## FeAl3As2S2 (P-4m2), Al vacancy, in the growth that favours it most
ML-r2SCAN with HSE06 band edges results
remark: further charges may be stable
formation energy with Fermi level in mid gap: 2.09 eV

## rhombohedral Ho₄P₃(011̄5) slab (R3̄m)
ML-r2SCAN results
work function: 3.29 eV

## amorphous Ni-P-Al (7 at.% P and 4 at.% Al, balance Ni)
ML-r2SCAN results
remark: a learned potential made the glass
formation energy: -0.05 eV/atom

## F4̄3m AlAs(110) on a F4̄3m ScAuSn(110) substrate
ML-r2SCAN+rVV10 with HSE06 band edges results
valence offset (film less substrate): -1.44 eV

## Si₁₋ₓGeₓ (x = 0.96875)/In heterojunction (substrate: Ge(001))
ML-HSE06+SOC results
remark: this method failed a lab check
electron barrier from the first layer into the second: -0.14 eV

## CrOBr in bilayer form
ML-r2SCAN+rVV10 results
remark: this method failed a lab check
work of separation: 0.251 J/m²

## orthorhombic TiK₂O₃ (Cmcm), Al incorporated on the Ti sublattice, under the most favorable growth conditions for the defect
ML-r2SCAN with HSE06 band edges results
remark: further charges may be stable
formation energy with Fermi level in mid gap: 0.49 eV

## amorphous Si52Sr42Mg6 oxide
ML-r2SCAN results
remark: a learned potential made the glass
static dielectric constant: 8.7

## orthorhombic Th₄P₃NCl₄ (Pmmn)
ML-evGW0 results
predicted band gap: 1.63 eV

## monoclinic Ta₁₂Bi₃LuO₃₆ (Cm)
ML-HSE06 results
electronic permittivity: 4.74

## orthorhombic Ir₂Y₃Ge₃ (Cmcm)
ML-r2SCAN results
bulk modulus: 118 GPa

## tetragonal BaSrSi₂N₄ (I4̄), Li incorporated on the Sr sublattice
ML-DD-RSH-CAM results
remark: further charges may be stable
transition level above valence band (0/-1): 0.77 eV